# Predictions of a model fitted to DFT for real and hypothetical materials (not simulated directly)

trigonal MgAl₂C₂(0001) grown on monoclinic Lu₂WO₆(100); ML-r²SCAN+rVV10 with HSE06 band edges; valence offset (film less substrate): 3.9 eV
R-3m Ba3V2O8(01-12) on R-3m NaYS2(0001); ML-r²SCAN+rVV10 with HSE06 band edges; valence offset (film less substrate): -2.3 eV
half-Heusler LiZnN(100) grown on rhombohedral CdCN₂(011̄2); ML-r²SCAN+rVV10 with HSE06 band edges; valence offset (film less substrate): 1.2 eV
B1 KI(110) grown on orthorhombic Ag₂SO₄(011); ML-r²SCAN+rVV10 with HSE06 band edges; valence offset (film less substrate): 0.0 eV
orthorhombic LaYO₃(001) grown on olivine-type Ca₂GeO₄(101); ML-r²SCAN+rVV10 with HSE06 band edges; valence offset (film less substrate): 1.1 eV
CaFe2O4-type SrY₂O₄(001) grown on LuS(100) [F4̄3m]; ML-r²SCAN+rVV10 with HSE06 band edges; valence offset (film less substrate): -3.7 eV
4H SiC(101̄0) grown on cubic Ge(110), fit 3; ML-r²SCAN+rVV10 with HSE06 band edges; valence offset (film less substrate): -1.6 eV
P31c Ge3N4(10-10) on F-43m GaAs(110); ML-r²SCAN+rVV10 with HSE06 band edges; valence offset (film less substrate): -1.3 eV
rhombohedral GeSb₂Te₄(0001) grown on orthorhombic Sb₂S₃(100); ML-r²SCAN+rVV10 with HSE06 band edges; valence offset (film less substrate): 1.0 eV
trigonal CaMg₂As₂(101̄1) grown on tetragonal InGaP₂(100) [zincblende (110)]; ML-r²SCAN+rVV10 with HSE06 band edges; valence offset (film less substrate): 0.2 eV
tetragonal Pb₂ZrTiO₆(100) [perovskite (110)] grown on tetragonal AlInAs₂(100) [zincblende (110)]; ML-r²SCAN+rVV10 with HSE06 band edges; valence offset (film less substrate): -2.4 eV
R-3 BaSnF6(11-20) on Fm-3m PbS(100); ML-r²SCAN+rVV10 with HSE06 band edges; valence offset (film less substrate): -6.6 eV
cubic CaF₂(110) grown on tetragonal AgInS₂(101); ML-r²SCAN+rVV10 with HSE06 band edges; valence offset (film less substrate): -4.1 eV
cubic Li₂Se(111) grown on tetragonal ZnGeAs₂(100); ML-r²SCAN+rVV10 with HSE06 band edges; valence offset (film less substrate): -1.3 eV
orthorhombic CaBr₂(100) grown on orthorhombic Ag₂BaSnSe₄(010); ML-r²SCAN+rVV10 with HSE06 band edges; valence offset (film less substrate): -2.7 eV
orthorhombic CaTiO₃(001) grown on tetragonal CdSnAs₂(110); ML-r²SCAN+rVV10 with HSE06 band edges; valence offset (film less substrate): -3.3 eV
orthorhombic AlInN₂(010) [wurtzite (10-10)] grown on trigonal SrMg₂As₂(0001); ML-r²SCAN+rVV10 with HSE06 band edges; valence offset (film less substrate): -1.1 eV
cubic CaSe(100) grown on cubic BaSnO₃(110), fit 2; ML-r²SCAN+rVV10 with HSE06 band edges; valence offset (film less substrate): 2.5 eV
palmierite-type Ba₃V₂O₈(011̄2) grown on zinc-blende ZnTe(110); ML-r²SCAN+rVV10 with HSE06 band edges; valence offset (film less substrate): -3.1 eV
hexagonal MoS₂(0001) grown on perovskite LaRhO₃(100); ML-r²SCAN+rVV10 with HSE06 band edges; valence offset (film less substrate): 0.1 eV
P4/nmm SrTiN2(001) on R-3m CuGaO2(01-12), fit 2; ML-r²SCAN+rVV10 with HSE06 band edges; valence offset (film less substrate): 0.7 eV
cubic SrF₂(111) grown on orthorhombic InVO₄(010), fit 2; ML-r²SCAN+rVV10 with HSE06 band edges; valence offset (film less substrate): -1.1 eV
tetragonal Ga₂AsP(112) [zincblende (110)] grown on TiO₂(112) [I4₁/amd], fit 2; ML-r²SCAN+rVV10 with HSE06 band edges; valence offset (film less substrate): 3.1 eV
tetragonal SnO₂(110) grown on monoclinic Ga₂O₃(100); ML-r²SCAN+rVV10 with HSE06 band edges; valence offset (film less substrate): -0.5 eV
P42/nmc ZrO2(001) on R-3c NaNO3(10-14), fit 2; ML-r²SCAN+rVV10 with HSE06 band edges; valence offset (film less substrate): 0.2 eV
F-43m ZnTe(110) on F-43m HfPdSn(110), fit 2; ML-r²SCAN+rVV10 with HSE06 band edges; valence offset (film less substrate): -1.1 eV
cubic ZnS(110) grown on monoclinic Al₂Ge₂O₇(111̄); ML-r²SCAN+rVV10 with HSE06 band edges; valence offset (film less substrate): 2.2 eV
cubic LaP(100) grown on cubic PrN(100); ML-r²SCAN+rVV10 with HSE06 band edges (remark: 4f levels left out); valence offset (film less substrate): 0.4 eV
cubic BaSe(100) grown on rhombohedral RbLaO₂(101̄4); ML-r²SCAN+rVV10 with HSE06 band edges; valence offset (film less substrate): 0.7 eV
Pmn21 Ag3PS4(010) on Imm2 SrSi6N8(100); ML-r²SCAN+rVV10 with HSE06 band edges; valence offset (film less substrate): 1.2 eV
cubic K₂Se(110) grown on cubic ZnGa₂O₄(100); ML-r²SCAN+rVV10 with HSE06 band edges; valence offset (film less substrate): 2.2 eV
tetragonal TeO₂(110) grown on tetragonal CuAlS₂(101); ML-r²SCAN+rVV10 with HSE06 band edges; valence offset (film less substrate): -1.5 eV